compound	space group	case	theory	remark	result
GaZn2CuSe4	No. 121	sodium atom occupying a zinc lattice site (Na_Zn), at the chemical potential limit most favorable to the defect	ML-r2SCAN with HSE06 band edges	further charges may be stable	midgap formation energy 0.58 eV
β-Al1.5In0.25Ga0.25O3/β-Al0.75In0.25GaO3 on β-Al1.5Ga0.5O3(−201)	-	-	an ML model of a dielectric-dependent hybrid + spin-orbit coupling	this method failed a lab check	hole barrier from β-Al1.5In0.25Ga0.25O3 into β-Al0.75In0.25GaO3 -0.23 eV
La2Au	C2/m	(101) surface	an ML model of the study of adsorption in HSE06+D4 (starting from r2SCAN's structures)	-	E_ads of H2O (HSE06+D4) -0.90 eV
In0.4375Al0.5625As0.75P0.25/GaAs1−xSbx (x = 0.0625) heterojunction, pseudomorphic on InP(001)	-	-	ML-HSE06 + spin-orbit coupling	this method failed a lab check	electron barrier from In0.4375Al0.5625As0.75P0.25 into GaAs0.9375Sb0.0625 -0.52 eV